Surrogate-model predictions

We ran ML-hybrid DFT (HSE06) on the Nb(Si)–F(i) complex in sinoite (N2OSi2) and found that its association energy ((Nb(Si)–F(i))^• formed from Nb(Si)^• + F(i)^×, positive if bound) is 0.82 eV.
We ran ML-predicted hybrid DFT (HSE06) on the C(Si)–Cl(i) complex in 4H-CSi and found that its association energy ((C(Si)–Cl(i))′ formed from C(Si)^× + Cl(i)′, positive if bound) is 0.92 eV.
We ran surrogate hybrid DFT (HSE06) on the N(O)–Ti(Hf) complex in HfO4Si (I4_1/amd, tetragonal) and found that its association energy ((N(O)–Ti(Hf))^••••• formed from N(O)^••••• + Ti(Hf)^×, positive if bound) is 0.6 eV.
When Fe on Al's site next to Hf on Al's site in alpha-Al2O3 (R-3c) is calculated with surrogate hybrid DFT (HSE06), the association energy ((Fe(Al)–Hf(Al))′ formed from Fe(Al)′ + Hf(Al)^×, positive if bound) is 1.17 eV.
When a defect pair of a N-for-O substitution and interstitial vanadium in alpha-quartz O2Si is calculated with surrogate hybrid DFT (HSE06), the association energy ((N(O)–vanadium(i))^× formed from N(O)′ + vanadium(i)^•, positive if bound) is 2.09 eV.
When the In(Zr)–La(Zr) complex in HfO4Zr (Pc, monoclinic) (alloy in an ordered configuration) is calculated with ML-predicted hybrid DFT (HSE06), the association energy ((In(Zr)–La(Zr))^• formed from In(Zr)^× + La(Zr)^•, positive if bound) is 0.95 eV.
When the La(In)–v(O) complex in GaInO4Zn (P2/m, monoclinic) (alloy in an ordered configuration) is calculated with surrogate hybrid DFT (HSE06) (remark: shallow levels aren't counted), the (2+/0) transition level above the valence band is 2.64 eV.
When the B(Ge)–Pt(Si) complex in zinc-blende GeSi (alloy in an ordered configuration) is calculated with ML-estimated hybrid DFT (HSE06) (remark: shallow levels aren't counted), the (1-/2-) double acceptor level above the valence band is 0.96 eV.
We ran ML-predicted DFT (r2SCAN) on Zn migration by the vacancy mechanism in Cu (Fm-3m) (fcc, on Cu's site, paired with a vacancy of Cu) and found that its migration barrier is 0.83 eV.
We ran surrogate hybrid DFT (HSE06) on the Si(O)–Ti(Ga) complex in β-Ga2O3 (C2/m, monoclinic) (remark: shallow levels aren't counted) and found that its (5+/3+) transition level above the valence band is 1.8 eV.
When v(Zn)-mediated Hf(Zn) diffusion in zinc-blende SZn (F-43m, cubic) (neutral) is calculated with ML-predicted hybrid DFT (HSE06), the migration barrier is 1.61 eV.
When F on O's site next to interstitial Fe in monoclinic HfO2 (P21/c) is calculated with estimated hybrid DFT (HSE06) (remark: shallow levels aren't counted), the (3+/2+) triple donor level above the valence band is 2.09 eV.
We ran ML-estimated hybrid DFT (HSE06) on the As(C)–Be(i) complex in diamond (C) and found that its association energy (Fermi level in the middle of the gap, positive if bound) is -0.59 eV.
When the Ni(Ga)–Sn(In) complex in CuAu-type As2GaIn (alloy in an ordered configuration) is calculated with ML-predicted hybrid DFT (HSE06), the association energy (Fermi level at the valence band maximum, positive if bound) is 0.21 eV.
We ran ML-estimated hybrid DFT (HSE06) on the Be(i)–N(i) complex in baddeleyite (O2Zr) and found that its association energy ((Be(i)–N(i))^• formed from Be(i)^•• + N(i)′, positive if bound) is 1.37 eV.
When the As(O)–W(In) complex in bixbyite In2O3 is calculated with surrogate hybrid DFT (HSE06), the association energy ((As(O)–W(In))^•••• formed from As(O)^• + W(In)^•••, positive if bound) is -0.45 eV.
We ran ML-estimated hybrid DFT (HSE06) on Cu diffusing interstitially in wurtzite OZn (P6_3mc, hexagonal) (+2 charge state) and found that its migration barrier is 0.65 eV.
When the P(N)–Y(Ga) complex in hexagonal GaN is calculated with ML-estimated hybrid DFT (HSE06), the association energy (neutral defects, positive if bound) is -0.44 eV.
When K on Ga's site next to Te on As's site in zinc-blende GaAs (F-43m) is calculated with surrogate hybrid DFT (HSE06), the association energy ((K(Ga)–Te(As))^× formed from K(Ga)′ + Te(As)^•, positive if bound) is 0.6 eV.
When the C(S)–O(i) complex in 2H-MoS2 (P6_3/mmc, hexagonal) is calculated with ML-predicted hybrid DFT (HSE06), the association energy (Fermi level at the valence band maximum, positive if bound) is 1 eV.
When the v(O)–C(i) complex in hexagonal La2O3 is calculated with ML-estimated hybrid DFT (HSE06), the association energy (Fermi level at the conduction band minimum, positive if bound) is 0.39 eV.
We ran ML-predicted hybrid DFT (HSE06) on Mo on W's site next to Si on S's site in 2H-WS2 (P63/mmc) and found that its association energy ((Mo(W)–Si(S))′′ formed from Mo(W)^× + Si(S)′′, positive if bound) is -0.15 eV.
When the Fe(Ti)–F(i) complex in antiferrodistortive O3SrTi is calculated with surrogate hybrid DFT (HSE06) (remark: shallow levels aren't counted), the (1-/2-) double acceptor level above the valence band is 1.01 eV.
When S migration by the interstitial mechanism in Y3Al5O12 (Ia-3d) (garnet, charge 0) is calculated with ML-DFT (r2SCAN), the migration barrier is 0.85 eV.